compound & symmetry & functional & spin polarisation of the current [%] \\
\hline
Ca$_{2}$MnPt$_{4}$Ga$_{3}$ & P$\bar{4}$m2 & ML-DFT (r2SCAN) & 15 \\